Estimates, from a fitted model

# ML-estimated melting point [K]; ML-estimated compression modulus [GPa]; ML-estimated characteristic Debye temperature [K]; ML-estimated mean atomic volume [Å^3]; ML-estimated formation energy [eV/atom]
LuPtC2: 1900, 185, 352, 12.98, -0.45
TeCd₁₃: 660, 47.6, 166, 22.8, -0.06
K9ScSe6: 1200, 21.4, 197, 33.6, -1.4
CsBaI₃: 930, 13.5, 113, 48.2, -2.0
Cs0.64K0.36I: 840, 11.6, 113, 48.6, -1.8
Na₂HgC₄N₄: 370, 14.5, 140, 20.3, 0.09
CoGeMo: 1600, 208, 422, 13.21, -0.21
GdCd2 (Fd-3m): 1300, 56, 194, 24.4, -0.38